orthorhombic Bi₇Nb₄Ti₁₄N₁₀ in Pnma, orthorhombic was studied in ML-r²SCAN, where its mean interband ε2 from 800 to 2500 nm equals 36.2.